# Values estimated by a neural network for known or invented materials (not calculations)

P4S13V2 (No. 2), S antisite on the P site (S_P) by ML-r²SCAN with HSE06 band edges (remark: further charges may be stable) -> transition level above valence band (0/-1) 1.5 eV
CuGaMg2S4 (No. 121), P on the S site (P_S) by ML-r²SCAN with HSE06 band edges (remark: further charges may be stable) -> transition level above valence band (0/-1) 1.4 eV
Rb4SiO4 (P-1), C on O's site by ML-HSE06 (remark: further charges may be stable) -> transition level above valence band (0/-1) 3.5 eV
FMgO3Ta (No. 2), O vacancy (V_O) by ML-DD-RSH-CAM (remark: further charges may be stable) -> transition level above valence band (0/-1) 7.0 eV
AsFSrZn (No. 129), O on the F site (O_F) by ML-r²SCAN with HSE06 band edges (remark: further charges may be stable) -> transition level above valence band (0/-1) 0.0 eV
SrPbS2 (R-3m), interstitial Pb by ML-r²SCAN with HSE06 band edges (remark: further charges may be stable) -> transition level above valence band (0/-1) 2.1 eV
arsenic triselenide (No. 14), Ta on the As site (Ta_As) by ML-HSE06 (remark: further charges may be stable) -> transition level above valence band (0/-1) 1.7 eV
Al5KSe8 (No. 111), Se antisite on the Al site (Se_Al) by ML-HSE06 (remark: further charges may be stable) -> transition level above valence band (0/-1) 0.9 eV
CuAlCl4 (P-42c), V on Cl's site by ML-r²SCAN with HSE06 band edges (remark: further charges may be stable) -> transition level above valence band (0/-1) 2.7 eV
InNaP2Se6 (No. 163), Na vacancy (V_Na) by ML-r²SCAN+rVV10 with HSE06 band edges (remark: further charges may be stable) -> transition level above valence band (0/-1) 0.5 eV
AlNO5SiY2 (No. 5), C on the N site (C_N) by ML-r²SCAN with HSE06 band edges (remark: further charges may be stable) -> transition level above valence band (0/-1) 2.4 eV
Ag2GeSTe2 (No. 36), Sb on the Te site (Sb_Te) by ML-DD-RSH-CAM (remark: further charges may be stable) -> transition level above valence band (0/-1) 0.4 eV
Mg3GeO5 (C2/m), O vacancy by ML-r²SCAN with HSE06 band edges (remark: further charges may be stable) -> transition level above valence band (0/-1) 5.2 eV
P3Ru (No. 2), Si on the P site (Si_P) by ML-r²SCAN with HSE06 band edges (remark: further charges may be stable) -> transition level above valence band (0/-1) 0.2 eV
copper(I) thiocyanate (No. 186), Bi on the N site (Bi_N) by ML-r²SCAN with HSE06 band edges (remark: further charges may be stable) -> transition level above valence band (0/-1) 1.9 eV
germanium disulfide (No. 43), Sb on the Ge site (Sb_Ge) by ML-r²SCAN+rVV10 with HSE06 band edges (remark: further charges may be stable) -> transition level above valence band (0/-1) 2.0 eV
In4As3P (P-43m), Mg on In's site by ML-r²SCAN+rVV10 with HSE06 band edges (remark: further charges may be stable) -> transition level above valence band (0/-1) 0.0 eV
CaCuP (No. 194), Sc on the Ca site (Sc_Ca) by ML-HSE06 (remark: further charges may be stable) -> transition level above valence band (0/-1) 0.4 eV
MgSe2Zn (No. 115), Y on the Mg site (Y_Mg) by ML-r²SCAN+rVV10 with HSE06 band edges (remark: further charges may be stable) -> transition level above valence band (0/-1) 3.0 eV
CdSc2Te5Zn (No. 36), Ni on the Zn site (Ni_Zn) by ML-r²SCAN+rVV10 with HSE06 band edges (remark: further charges may be stable) -> transition level above valence band (0/-1) 0.6 eV
Se5Th2 (No. 60), Sn on the Se site (Sn_Se) by ML-r²SCAN with HSE06 band edges (remark: further charges may be stable) -> transition level above valence band (0/-1) 0.4 eV
Ba2K3S6U (No. 12), Ba antisite on the S site (Ba_S) by ML-DD-RSH-CAM (remark: further charges may be stable) -> transition level above valence band (0/-1) 3.3 eV
magnesium metagermanate (No. 15), Fe on the Ge site (Fe_Ge) by ML-r²SCAN with HSE06 band edges (remark: further charges may be stable) -> transition level above valence band (0/-1) 2.4 eV